About these data: all values are estimated by a machine-learned model of the named method and are neither calculated nor measured. Some random noise has been added.

The ML-HSE06 value of the neutral-state binding energy for a defect pair in monolayer MoTe2 with the Sc-on-Te substitution next to a single Co adatom is about 1.6 eV.
Method: ML-HSE06; property: defect binding energy (pair and separate parts all uncharged, positive means bound); structure: Si containing Sb substituting for Si and Ag substituting for Si as nearest neighbours; value: 1.0 eV.
With the ML-HSE06 functional, the complex binding energy (sum of the two neutral formation energies minus that of the neutral pair) for the Au_Si substitutional defect paired with Zn on the Si sublattice at nearest-neighbour distance in Si (Fd-3m) works out to 0.96 eV.
The table lists the ML-r2SCAN interface segregation energy (referenced to the dopant inside the semiconductor, negative if the best interface site attracts it) for a single Fe interstitial at the Si(001) face beneath a layer of amorphous Y2O3 (remark: an idealized interface; a learned potential made the glass) as -0.12 eV.
The ML-r2SCAN value of the work of separation after relaxation for TeO2(101) (paratellurite structure) coated with In(101), with 5.8 N atoms per square nanometre at the boundary (remark: not checked against measurements) is about 0.1 J/m².
The entry for Bi(0001) deposited over a sheet density of 1.2e15 C atoms per cm² on MgB-ended aluminium diboride-type MgB2(10-14) (remark: this method has passed no lab check, and failed one on pairs that react) records the ML-r2SCAN+rVV10 relaxed work of separation as 0.7 J/m².
ML-HSE06 | one Mg atom in place of a host Si atom with interstitial Pt as its nearest neighbour in silicon | pair binding energy (energy of the isolated neutral defects minus that of the neutral pair) | about 2.8 eV
Based on ML-HSE06, the binding energy (neutral pair relative to its separate neutral parts, positive if bound) for the 1NN complex of interstitial Co with Mg substituting for Ge in germanium is estimated at 1.7 eV.
If you need the interstitial trapping energy (energy before capture minus energy after, neutral charge states throughout) for one W atom in an interstitial position held at a cluster of two Al substituted next to a vacancy in germanium, ML-HSE06 gives about 3.1 eV.
Our ML-r2SCAN estimate of the best-site segregation energy for Ag at an interstitial site at the interface of Ge(001) with an overlayer of PtAl2 (relaxed from COD 9009032) (remark: an idealized interface) is -1.7 eV.
The value we adopt for the ML-HSE06 association energy (energy released on pairing, with all species neutral) of substitutional Ag on the Si site as a nearest neighbour of interstitial H in SiGe, ordered as zinc blende (the real alloy is random) is 1.62 eV.
Question: For Ru(0001) on MoO2(100) (tugarinovite structure) with F impurities at 9.7e14 cm⁻² where the two meet (remark: this method has passed no lab check, and failed one on pairs that react), what is the work of separation in ML-r2SCAN+rVV10? Answer: 1.34 J/m².
